# Learned estimates of DFT results for known or invented materials

[ML-DFT-r2SCAN] Pt3Ga on Ga2AsSb(001): γ_int = 0.13 J m⁻²
[ML-DFT-r2SCAN] Ba₂Bi₆IrAu₃ (Cm, No. 8): room-temperature resistivity = 86 μΩ cm